Predictions of a model fitted to DFT (not simulated directly):

1. Zr$_{2}$IrZn$_{3}$ [R-3m]: ML-r2SCAN estimated energy band gap 0.00 eV
2. a-HfO$_{2}$ covered by Y$_{3}$Mo, interfacial oxygen 2 nm⁻²: ML-r2SCAN (remark: a learned potential made the glass) work of separation W$_{sep}$ without relaxation 3.73 J m-2
3. Os3Sn [Pm-3m]: ML-r2SCAN bulk modulus B 292 GPa
4. MgS$_{1-x}$Te$_{x}$ (x = 0.125)/Zn$_{x}$Cd$_{1-x}$S (x = 0.3125) heterojunction, strained to InP (001): ML-HSE06+SOC (remark: this method failed a lab check) valence band offset ΔE$_{v}$ (positive if lower in the second layer) -0.05 eV
5. (Ga$_{2}$O$_{3}$)$_{0.439}$(CaO)$_{0.561}$ glass: ML-r2SCAN+rVV10 (remark: a learned potential made the glass) modulus of elasticity in tension 86 GPa
6. monolayer Bi2Se3 on Cd(0001): ML-r2SCAN+rVV10 ideal work of separation (unrelaxed) 0.49 J m-2
7. AlGaAs$_{2}$(001) covered by Au$_{3}$In: ML-r2SCAN specific interfacial energy 0.44 J m-2
8. Si$_{0.68}$Y$_{0.32}$O$_{1.1}$N$_{0.49}$ glass: ML-r2SCAN+rVV10 (remark: a learned potential made the glass) modulus of elasticity in tension 117 GPa
9. Ca3LaIr18O6 [Pm-3m]: ML-r2SCAN shear modulus G 119 GPa
10. In$_{x}$Al$_{1-x}$P (x = 0.0625)/GaAs$_{1-x}$Sb$_{x}$ (x = 0.8125) heterojunction, strained to InAs (001): ML-HSE06+SOC (remark: this method failed a lab check) valence band offset ΔE$_{v}$ (positive if lower in the second layer) -0.95 eV
11. amorphous Al91Fe9 oxide: ML-r2SCAN with HSE06's shift (remark: a learned potential made the glass; this method failed a lab check) estimated E$_{Tauc}$ 4.43 eV
12. Ba$_{2}$BS$_{6}$ [P2$_{1}$/c]: ML-r2SCAN+rVV10 bulk modulus B 30.3 GPa
13. K$_{2}$CoGa$_{2}$O$_{6}$ [C2/m]: ML-HSE06 estimated energy band gap 3.24 eV
14. TaN(10-10) [P-62m]/δ-NbN(100) junction: ML-r2SCAN+rVV10 (remark: this method failed a lab check) ideal work of separation (W$_{sep}$) 3.68 J m-2
15. Ca$_{2}$SeBr$_{2}$ [R-3m]: ML-HSE06+D3 estimated energy band gap 4.22 eV
16. amorphous SiO$_{2}$/HfO$_{2}$ with a mixed-oxide dipole layer (50% Ga, 50% Sn): ML-r2SCAN (remark: a learned potential made the glass; this method failed a lab check; the HfO2 is largely crystalline) ΔVt 0.045 V
17. YOs$_{3}$B [Pm-3m], (211) surface: ML-r2SCAN work function 4.20 eV
18. Cd2Y2Ga4O11 [Cm]: ML-r2SCAN shear modulus G 52 GPa
19. amorphous Sb52Mg28La11Ti9 oxide: ML-r2SCAN (remark: a learned potential made the glass) formation energy per atom -2.42 eV per atom
20. K2Li2TiO4 [P21/c], (100) surface: ML-r2SCAN E$_{surf}$ 0.50 J m-2
21. Tl$_{2}$S$_{3}$ [P6$_{1}$]: ML-r2SCAN E$_{form}$ -0.20 eV per atom
22. Zr$_{2}$Mn$_{3}$Nb [Pmma]: ML-r2SCAN bulk modulus B 91 GPa
23. Zn$_{x}$Mg$_{1-x}$S (x = 0.125)/GaAs$_{1-x}$Sb$_{x}$ (x = 0.5) heterojunction, strained to InP (110): ML-HSE06+SOC (remark: this method failed a lab check) conduction band offset ΔE$_{c}$ (positive if lower in the first layer) -0.37 eV
24. Mg3Sb4S9 [C2/m]: ML-r2SCAN+rVV10 valence-band hole effective mass 0.81 m0